# Estimates from a network trained on simulations (not first-principles results)

[ML-r²SCAN+rVV10] Sr₉MgZn₈P₁₄ [#1], for T = 300 K: isotopically pure lattice thermal conductivity = 2.34 W/(m K)
[ML-RPBE] IrCu₃ [#221], (110)-oriented surface: work function = 4.54 eV
[ML-r²SCAN] Ga₃SiSO₅ [#2]: static dielectric constant = 8.3
[ML-r²SCAN with HSE06's shift] Ag₅Ge₈Te₆₁S₂₆ glass (remark: a learned potential made the glass; this method failed a lab check): predicted Tauc gap = 0.55 eV
[ML-r²SCAN] amorphous Fe73Co18B9 (remark: a learned potential made the glass): formation energy = 0.07 eV/atom
[ML-r²SCAN+rVV10 with HSE06 band edges] TiN(001) in contact with Ta₃N₅(011): electron barrier = -0.01 eV
[ML-r²SCAN] Y₂BaS₄ [#62]: formation energy = -2.49 eV per atom
[ML-r²SCAN] Ti₃Cu₂HgS₈ [#59], (010)-oriented surface: surface energy = 0.29 J/m²
[ML-r²SCAN] ZrPd₂Si [#62], (111)-oriented surface: work function = 4.19 eV
[ML-r²SCAN with hybrid band edges] amorphous Nb₀.₉In₀.₁O₂.₄–GaN interface (remark: a learned potential made the glass; this method failed a lab check): electron barrier = 0.70 eV
[ML-HSE06 + spin-orbit coupling] Ge₁₋ₓSnₓ (x = 0.125)/Si₀.₁₈₇₅Ge₀.₇₁₈₇₅Sn₀.₀₉₃₇₅, (001) orientation, at the in-plane lattice constant of Si (remark: this method failed a lab check): hole barrier from the first layer into the second = 0.24 eV
[ML-r²SCAN] Ca₂LaAl₃O₈ [#2]: mean linear thermal expansion at 300 K = 7.9 ppm/K
[ML-r²SCAN] VO(NO₄) [#85], (001)-oriented surface: ionization energy = 8.44 eV
[ML-r²SCAN+rVV10] 42.4Ta₂O₅·48.5TiO₂·9.1Al₂O₃ glass (remark: a learned potential made the glass): Young's modulus = 100 GPa
[ML-r²SCAN] Rb₆Lu₂Mg₆Si₄O₂₁ [#162]: static dielectric constant = 9.1
[ML-HSE] KNaCaMg₄O₆ [#15]: predicted band gap = 5.12 eV
[ML-r²SCAN+rVV10] NbN(100) [Fm-3m] grown on MgCN₂(01-12) [R-3m] (remark: this method failed a lab check): work of separation = 0.82 J/m²
[ML-r²SCAN] film of Cd₃Ti on amorphous HfO₂ (remark: a learned potential made the glass; this method failed a lab check): effective work function = 3.60 eV
[ML-r²SCAN] amorphous SiO₂/HfO₂ with a mixed-oxide dipole layer (75% Ag, 25% U) (remark: a learned potential made the glass; this method failed a lab check; the HfO2 is largely crystalline): threshold shift = -0.714 V
[ML-r²SCAN+rVV10] AgAlS2 [I-42d] (remark: without LO-TO splitting): highest zone-center phonon = 452 cm⁻¹
[ML-HSE06 + spin-orbit coupling] In₀.₃₁₂₅Ga₀.₆₈₇₅As₀.₃₇₅Sb₀.₆₂₅/In₀.₄₃₇₅Al₀.₅₆₂₅As₀.₉₃₇₅Sb₀.₀₆₂₅, (001) orientation, at the in-plane lattice constant of InP (remark: this method failed a lab check): electron barrier from the first layer into the second = 0.14 eV
[ML-r²SCAN] AlCo₈ [#87], (301)-oriented surface: adsorption energy of HCOO by r2SCAN = -1.97 eV
[ML-r²SCAN with HSE06 band edges] RhO₂–β-Ga₂O₃(-201) interface (remark: this method failed a lab check): electron barrier = 2.03 eV
[ML-r²SCAN+rVV10] Lu₀.₆₈K₀.₃₂O₀.₂₃₃N₀.₆₃₁ glass (remark: a learned potential made the glass): Young's modulus = 68 GPa
[ML-r²SCAN+rVV10 with HSE06 band edges] Ag₂BaS₂(0001) [P-3m1]/Dy₂O₃(110) [Ia-3] (remark: 4f levels left out): valence offset (film less substrate) = 1.29 eV
[ML-r²SCAN] film of BeNb on amorphous Al₂O₃, with 4.5 interfacial O atoms per nm² (remark: a learned potential made the glass): unrelaxed work of separation = 2.48 J/m²
[ML-r²SCAN] CeBiHf6P8O32 [I-4]: predicted band gap = 1.02 eV
[ML-r²SCAN] Ti alloyed with S (T = 450 K): free energy of segregation to grain boundaries = -0.51 eV
[ML-r²SCAN] largely disordered LaTi on amorphous Al2O3 (remark: a learned potential made the glass; this method failed a lab check): effective work function = 3.23 eV
[ML-r²SCAN+rVV10] Hf₀.₄₃Nb₀.₃₂Al₀.₂₅O₁.₈₂₉N₀.₁₃₈ glass (remark: a learned potential made the glass): formation energy = -3.18 eV/atom
[ML-r²SCAN+rVV10] ZrSnTe₃ [#62], single Sn ↔ Zr site swap, charge: 0: energy to exchange two nearby atoms = 1.64 eV
[ML-r²SCAN+U] MgIn₂O₄ (magnesium indium oxide) [#227] (remark: without LO-TO splitting): highest zone-center phonon = 613 cm⁻¹